ML estimates for real and hypothetical materials:

Calculations on amorphous Al30.9B6.5Pb3.3O59.3 with ML-DFT-r2SCAN (remark: a learned potential made the glass) yield a static k value of 8.6. With ML-r2SCAN+rVV10 with HSE06 band edges, we obtain for a body-centered tetragonal In (101)/cubic BaF2 (111) stack (remark: this method failed a lab check) a Schottky barrier height for electrons of 2.97 eV. Calculations on amorphous Al0.5Zr0.5O1.5N0.17/SiGe3 with ML-r2SCAN with hybrid band edges (remark: a learned potential made the glass; this method failed a lab check) yield an electron barrier height of 1.88 eV. With ML-DFT-HSE06, we obtain for CsRbAl2Ge3O10 (Fdd2) an optical dielectric constant of 2.48. With ML-r2SCAN+rVV10, we obtain for amorphous Ge11Sb15W8Te66 (remark: a learned potential made the glass) a Young's modulus of 22.6 GPa. Calculations on LiBiF4 (I41/a) with ML-r2SCAN+rVV10 yield a modulus of rigidity of 25.8 GPa. With an ML model of a dielectric-dependent hybrid+SOC, we obtain for PbZrO3/BaHf0.75Sn0.25O3 on Ba0.5Ca0.5HfO3(001) (remark: this method failed a lab check) a conduction band offset of BaHf0.75Sn0.25O3 with respect to PbZrO3 of 1.73 eV. Calculations on TiMoNi6 (Pmm2) with ML-DFT-r2SCAN yield a r2SCAN plasma frequency of 3.15 eV.